Formula; Space group; Theory; Result
Gd2RhPtGa4; Amm2, no. 38; ML-r²SCAN; unscreened Drude plasma energy 4.23 eV
Pt(NO3)2; P2_1/c, no. 14; ML-GW (G0W0 from r2SCAN); estimated E_gap with SO coupling 4.18 eV